ML estimates:

| Formula | Method | Remark | θc [°] |
|---|---|---|---|
| Mo(110) on Pb-ended PbTiO3(100) (tetragonal perovskite structure) | ML-r²SCAN+rVV10 | this method failed a lab check | 129 |